Formula, Symmetry, Case, Functional, Result
glassy 43Y2O3–37Al2O3–20Ta2O5 (mol%), -, -, an ML model of a learned potential, ρ_mass 5.29 g cm⁻³
Rb2MnSe2, Ibam, "Mn and Rb on each other's sites, charge: 0", ML-r²SCAN+rVV10, formation energy of a pair of neighbouring anti-site defects 2.90 eV